crystal & space group & method & ⟨ε2^inter⟩ (800–2500 nm) \\
\hline
Ba2CuZn4Al3 & P-4m2 & ML-DFT-r2SCAN & 33.9 \\